Task: estimate the ML-r2SCAN+rVV10 result for Fd-3m HfMo2(100) on I-42d CuGaSe2(110) (remark: this method failed a lab check).
Answer: work of separation 2.92 J/m²

Q: What does ML-r2SCAN+rVV10 with HSE06 band edges give for a Fm-3m YSb(100) contact on Fd-3m C(111) (remark: this method failed a lab check)?
A: The electron barrier is 4.13 eV.